Properties predicted by machine learning for real and hypothetical materials:

- Rb2GeCl6 (Fm-3m): ML-r²SCAN and r²SCAN+rVV10 static dielectric constant ε0 5.3